Calculated results with some random noise added

{"compound": "monoclinic HfO2", "space_group": "P21/c", "system": "vacancy of Hf next to interstitial H", "method": "approximate hybrid DFT (HSE06)", "remark": "the host may rearrange around v_Hf–H_i(0); the host may rearrange around v_Hf(-1)", "complex binding energy (isolated defects minus complex) for Va_Hf′ + H_i^• ⇌ (Va_Hf–H_i)^× [eV]": 1.39}
{"compound": "4H-SiC", "space_group": "P63mc", "system": "P on Si's site next to vanadium (V, which isn't a vacancy) on Si's site", "method": "approximate hybrid DFT (HSE06)", "remark": "at or just beyond a band edge in HSE06", "(-1/0) thermodynamic transition level above the valence band edge [eV]": 2.66}
{"compound": "α-Al2O3", "system": "C_O–Ca_Al", "method": "approximate hybrid DFT (HSE06)", "remark": "the host may rearrange around C_O–Ca_Al(+2)", "complex binding energy (isolated defects minus complex) for C_O^••• + Ca_Al′ ⇌ (C_O–Ca_Al)^•• [eV]": 2.57}